ML-HSE06 with spin–orbit coupling predicts that GaAs0.8125P0.1875/CdS on InP(001) (remark: this method failed a lab check) has a VBO (GaAs0.8125P0.1875 − CdS) of 1.46 eV.
ML-HSE06 with spin–orbit coupling gives the GaAs/InAlAs (In fraction 0.5) interface, (001) orientation, at the in-plane lattice constant of In0.6875Ga0.3125P (remark: this method failed a lab check) a VBO (GaAs − In0.5Al0.5As) of 0.24 eV.
ML-HSE06 with spin–orbit coupling gives the ZnS/Si0.25Ge0.71875Sn0.03125 interface, (110) orientation, at the in-plane lattice constant of Si0.5625Ge0.4375 (remark: this method failed a lab check) a VBO (ZnS − Si0.25Ge0.71875Sn0.03125) of -2.01 eV.
ML-HSE06 with spin–orbit coupling gives the InGaAs (In fraction 0.625)/ZnCdSe (Zn fraction 0.375) interface, (001) orientation, at the in-plane lattice constant of InP (remark: this method failed a lab check) a VBO (In0.625Ga0.375As − Zn0.375Cd0.625Se) of 0.82 eV.
ML-HSE06 with spin–orbit coupling predicts that the In0.1875Al0.1875Ga0.625N/AlGaN (Al fraction 0.6875) interface, (0001) orientation, at the in-plane lattice constant of Al0.5Ga0.5N (remark: this method failed a lab check) has a VBO (In0.1875Al0.1875Ga0.625N − Al0.6875Ga0.3125N) of 0.63 eV.
ML-HSE06 with spin–orbit coupling predicts that Si/In0.4375Ga0.5625As on In0.1875Ga0.8125As(001) (remark: this method failed a lab check) has a VBO (Si − In0.4375Ga0.5625As) of -0.13 eV.
ML-HSE06 with spin–orbit coupling gives the HgMgTe (Hg fraction 0.125)/CdSeTe (Te fraction 0.625) interface, (110) orientation, at the in-plane lattice constant of CdTe (remark: this method failed a lab check) a VBO (Hg0.125Mg0.875Te − CdSe0.375Te0.625) of -0.35 eV.
ML-HSE06 with spin–orbit coupling predicts that the GeSn (Sn fraction 0.0625)/InAlP (In fraction 0.125) interface, (001) orientation, at the in-plane lattice constant of Ge (remark: this method failed a lab check) has a VBO (Ge0.9375Sn0.0625 − In0.125Al0.875P) of 1.53 eV.
ML-HSE06 with spin–orbit coupling gives the In0.3125Ga0.6875As0.9375Sb0.0625/InAsSb (Sb fraction 0.5) interface, (001) orientation, at the in-plane lattice constant of In0.6875Ga0.3125As (remark: this method failed a lab check) a VBO (In0.3125Ga0.6875As0.9375Sb0.0625 − InAs0.5Sb0.5) of -0.46 eV.
ML-HSE06 with spin–orbit coupling predicts that Hg0.3125Mg0.6875Se/Zn0.875Cd0.125S0.125Te0.875 on GaSb(001) (remark: this method failed a lab check) has a VBO (Hg0.3125Mg0.6875Se − Zn0.875Cd0.125S0.125Te0.875) of -0.94 eV.
ML-HSE06 with spin–orbit coupling gives the CdSSe (Se fraction 0.5)/AlP interface, (001) orientation, at the in-plane lattice constant of GaP0.25Sb0.75 (remark: this method failed a lab check) a VBO (CdS0.5Se0.5 − AlP) of -0.53 eV.
ML-HSE06 with spin–orbit coupling gives MgSe0.6875Te0.3125/AlP0.75Sb0.25 on GaAs(001) (remark: this method failed a lab check) a VBO (MgSe0.6875Te0.3125 − AlP0.75Sb0.25) of -0.68 eV.